# Learned estimates of DFT results for possibly hypothetical materials

[ML-DFT-r2SCAN] Bi3Pt5La2(1 4 1) surface [Ibam, no. 72]: surface energy = 0.72 J/m^2
[ML-HSE06+SOC] In0.375Ga0.625As0.4375Sb0.5625/InAlAs (In fraction 0.1875), pseudomorphic on GaAs(110) (remark: this method failed a lab check): valence band lineup (In0.375Ga0.625As0.4375Sb0.5625 measured from In0.1875Al0.8125As) = 1.28 eV
[ML-r2SCAN+rVV10] Bi2Co2YLa [F-43m, no. 216], at 300 K: lattice thermal conductivity κ_l in the absence of isotopic disorder = 5.3 W/(m K)
[ML-r2SCAN+rVV10] monolayer InSe on Ru(11-20): energy per unit area to separate the interface into unrelaxed slabs = 4.27 J/m^2
[ML-r2SCAN+rVV10] YAlON glass (23.3 at.% Y, 20.6 at.% Al, 36.4 at.% O and 19.6 at.% N) (remark: a learned potential made the glass): dens. = 4.30 g/cm³
[ML-r2SCAN with hybrid band edges] amorphous Be0.9Si0.1O1.1 in contact with MoS2 monolayer (remark: a learned potential made the glass; this method failed a lab check): electron barrier height = 3.71 eV
[ML-r2SCAN+rVV10] amorphous Hf82Sc14Si4 oxynitride with 50% N (remark: a learned potential made the glass): dens. = 9.09 g/cm³
[ML-DFT-r2SCAN] Au3Pd3Ca2 [Pmmm, no. 47], V_{Ca}⁰, Ca-rich: defect formation energy = 3.25 eV